Predictions of a model fitted to DFT:

When W2Ir2PtB5 in No. 44 is calculated with ML-DFT-r2SCAN, the estimated band gap is 0.00 eV.
When CuC2Ag4·3H2O in No. 54 is calculated with ML-r2SCAN+rVV10, the estimated band gap is 0.64 eV.
We ran ML-DFT-r2SCAN on CdTeO2F2 in P2/c and found that its estimated band gap is 4.00 eV.
We ran ML-DFT-r2SCAN on Mg14GaBi in No. 187 and found that its estimated band gap is 0.00 eV.